A neutral N vacancy in Mo6ZnHf3N2 (space group R32) (N-rich) was studied in ML-r²SCAN, where its formation energy equals 3.3 eV. Within ML-r²SCAN with HSE06 band edges, the interface between sodium and aluminum nitride (000-1) (remark: this method failed a lab check) is found to have an electron barrier of 3.9 eV.